# Properties predicted by machine learning for real and hypothetical materials (not first-principles results)

Al0.6875Ga0.3125N/In0.125Al0.75Ga0.125N interface, strained to In0.0625Al0.9375N (0001) by ML-HSE06+SOC (remark: this method failed a lab check) → electron barrier from the first layer into the second -0.44 eV